1. Li2CdGeSe4 (Pmn21): ML-r2SCAN shifted to the HSE06 gap onset of direct absorption at 1 per μm 2.60 eV
2. AuI7 (P-1): ML-r2SCAN+rVV10 shifted to the HSE06 gap onset of direct absorption at 1 per μm 1.25 eV
3. Sr2MnS2F2 (P-4m2): ML-r2SCAN shifted to the HSE06 gap onset of direct absorption at 1 per μm 3.89 eV
4. RbYTe2 (R-3m): ML-r2SCAN shifted to the HSE06 gap+SOC onset of direct absorption at 1 per μm 2.75 eV
5. RbGe (I41/acd): ML-r2SCAN shifted to the HSE06 gap onset of direct absorption at 1 per μm 1.72 eV
6. Sr2TaWO6 (Pccm): ML-r2SCAN+U shifted to the HSE06 gap onset of direct absorption at 1 per μm 1.96 eV
7. Na2SrCaZn2P10 (Cc): ML-r2SCAN shifted to the HSE06 gap onset of direct absorption at 1 per μm 2.25 eV
8. B3N3H6Cl6 (P63/mmc): ML-r2SCAN+rVV10 shifted to the HSE06 gap onset of direct absorption at 1 per μm 7.11 eV
9. Sr2LaGaS5 (P-1): ML-r2SCAN+rVV10 shifted to the HSE06 gap onset of direct absorption at 1 per μm 3.58 eV
10. GeMnS3 (Cmc21): ML-r2SCAN+rVV10 shifted to the HSE06 gap onset of direct absorption at 1 per μm 1.79 eV
11. PdF2 (P21/c): ML-r2SCAN shifted to the HSE06 gap onset of direct absorption at 1 per μm 2.91 eV
12. NaCaBi (P4/nmm): ML-r2SCAN+rVV10 shifted to the HSE06 gap onset of direct absorption at 1 per μm 1.21 eV